Estimates from a network trained on simulations for possibly hypothetical materials (not calculations):

RhTe2 on GaN(000-1); ML-r2SCAN with HSE06 band edges (remark: this method failed a lab check); Ec − EF at the interface 2.3 eV
ScSi on GaN(0001); ML-r2SCAN with HSE06 band edges (remark: this method failed a lab check); Ec − EF at the interface 0.5 eV
InP(001) contacted by YAu; ML-r2SCAN with HSE06 band edges (remark: this method failed a lab check); Ec − EF at the interface 0.0 eV
Mg2Er on GaN(0001); ML-r2SCAN with HSE06 band edges (remark: this method failed a lab check; 4f levels left out); Ec − EF at the interface 0.6 eV
Ge(001) contacted by CaSi; ML-r2SCAN with HSE06 band edges (remark: this method failed a lab check); Ec − EF at the interface 0.4 eV
SiGe(110) contacted by LaNi3; ML-r2SCAN with HSE06 band edges (remark: this method failed a lab check); Ec − EF at the interface 0.7 eV
CoSi2 on ZnO(10-10); ML-r2SCAN with HSE06 band edges (remark: this method failed a lab check); Ec − EF at the interface -0.2 eV
3C-SiC(001) contacted by Sc5Si3; ML-r2SCAN with HSE06 band edges (remark: this method failed a lab check); Ec − EF at the interface 0.3 eV
AlN(000-1) contacted by MgPd; ML-r2SCAN with HSE06 band edges (remark: this method failed a lab check); Ec − EF at the interface 2.7 eV
ZnS(110) contacted by VNi2Ga; ML-r2SCAN with HSE06 band edges (remark: this method failed a lab check); Ec − EF at the interface 1.3 eV
CdS(000-1) contacted by CuTe; ML-r2SCAN with HSE06 band edges (remark: this method failed a lab check); Ec − EF at the interface 0.8 eV
O-terminated diamond(110) contacted by LaSn3; ML-r2SCAN with HSE06 band edges (remark: this method failed a lab check); Ec − EF at the interface 3.9 eV